ML-r2SCAN+U and HSE06 predicts that CrAs3O9 [#14] has an integrated intensity of the strongest infrared absorption band of 1302 km/mol.
ML-r²SCAN gives CaGaAsO [P63mc] an integrated intensity of the strongest infrared absorption band of 903 km/mol.
ML-r²SCAN gives KPt2S3 [#166] an integrated intensity of the strongest infrared absorption band of 222 km/mol.
ML-r2SCAN+U and HSE06 predicts that ZnSn(PS4)2 [#11] has an integrated intensity of the strongest infrared absorption band of 963 km/mol.
ML-r2SCAN+rVV10 and r2SCAN predicts that Zn3BeO4 [#215] has an integrated intensity of the strongest infrared absorption band of 2692 km/mol.
ML-r2SCAN+rVV10 and r2SCAN predicts that PbSe2 [#205] has an integrated intensity of the strongest infrared absorption band of 456 km/mol.
ML-r2SCAN+U and HSE06 gives PtCrTaO6 [#102] an integrated intensity of the strongest infrared absorption band of 2354 km/mol.
ML-r2SCAN+U and HSE06 predicts that PbAl3(PO4)(SeO4)(OH)6 [#160] has an integrated intensity of the strongest infrared absorption band of 3775 km/mol.
ML-r2SCAN+U and PBEsol+U gives Ra4Co3TaO12 [#1] an integrated intensity of the strongest infrared absorption band of 2436 km/mol.
ML-r2SCAN+rVV10 and r2SCAN gives Ca2MnSb2 [#36] an integrated intensity of the strongest infrared absorption band of 286 km/mol.
ML-r2SCAN+U and HSE06 gives LiNi2P3O10 [P21/m] an integrated intensity of the strongest infrared absorption band of 1919 km/mol.
ML-r2SCAN+rVV10 and r2SCAN predicts that C5H12LiIBi2S [P-1] has an integrated intensity of the strongest infrared absorption band of 351 km/mol.